{"formula": "cubic NbVMo2", "sg": "F-43m, no. 216", "xc": "ML-DFT (r2SCAN)", "absorptive part of the interband relative permittivity at 1.25 eV": 32.1}
{"formula": "MgSnF6", "sg": "R-3", "xc": "ML-r2SCAN+U", "estimated ∂Eg/∂(ln V) [eV]": -1.26}
{"formula": "PrHg(110) grown on hexagonal NbN(10-10)", "xc": "ML-r2SCAN+rVV10", "minimum distance across the interface d_min [Å]": 2.37}
{"formula": "Sr2SiO4", "sg": "P21/c", "case": "Ho on Sr's site", "xc": "ML-hybrid DFT (HSE06)", "remark": "further charges may be stable; 4f levels left out", "(1+/0) CTL below the CBM [eV]": 0.56}